Estimates, from a fitted model

Columns: ML-estimated enthalpy of formation from the elements [eV/atom]; ML-estimated bulk modulus [GPa]; ML-estimated total thermal conductivity [W m⁻¹ K⁻¹]
K₃Li₂Re₂P₃O₁₇: -2.3 32.3 1.69
NiRuF₆: -2.0 29.0 3.24
TiPd₂ (I4/mmm): -0.58 167 26.1
Ti₃Pt₀.₇₅Au₀.₂₅: -0.58 163 11.1
YbTl11: -0.08 34.2 19.3
Nd₃Pr₅O₁₂: -3.7 134 2.19
TeS₂O₉: -1.2 21.4 3.32
Sm5Nb3: 0.01 60 6.3
Mg₂TiFe: -0.03 74 16.8
SrY2H6SO10: -2.2 66 1.29
Ta₃.₃₉Sb₀.₆₁: -0.13 185 8.9
Ba₂HgBi₂F₁₂: -2.9 49.1 0.59
Al₄Ge₃: -0.08 72 4.70
Bi₂(SO₄)₃(H₂O)₉: -1.2 29.0 1.01
As2P: -0.02 33.6 8.7
Cr0.04Sb0.96S2 (P42/mnm): -0.25 28.5 1.76
Gd₃NbO₇: -3.6 132 0.99
CdSb₂ (Pnnm): -0.04 34.8 2.06
As₅O₉ (P1): -1.4 22.7 2.64
Tb3S4: -2.3 93 2.70
PH5O5: -1.5 23.4 1.49
Sb₂Mn: -0.13 49.2 9.4
Ba2MnO4: -2.7 89 1.65
Ni3Bi: -0.02 142 17.2
P₄Pd: -0.32 100 11.6
Ca₆SiO₈: -3.4 118 5.2
Rb₂NiIBr₃: -1.3 12.3 0.63
CeZr4: -0.05 69 11.0
Cl₂RuS: -0.70 33.3 3.81
Ga₃Bi: -0.01 44.1 9.4
CTe₂: 0.8 8.9 4.60
Gd₅As₃: -1.3 68 2.43